Output of a DFT surrogate for known or invented materials (not simulated directly).

We ran ML-DFT (r2SCAN) on CoAl/BAs(001) and found that its specific interface energy γi is 1.51 J/m^2.